Task: estimate the ML-DFT (r2SCAN) result for AgEuTeO6 (P-31c) (at 300 K).
Answer: c-axis lattice thermal conductivity 6 W/m-K

Q: What does ML-r2SCAN+U give for InZnMn4Y2O10 (P4/m) (at 300 K)?
A: The c-axis lattice thermal conductivity is 5 W/m-K.